# Machine-learning estimates for possibly hypothetical materials

Compound, Symmetry, Case, Method, Ionization energy [eV]
Cu₂ZrO₄ (111), "Fmmm, orthorhombic", -, ML-r2SCAN+rVV10, 5.51
Rb2TeSe3, P21/c, (001) surface, ML-r2SCAN+rVV10, 4.79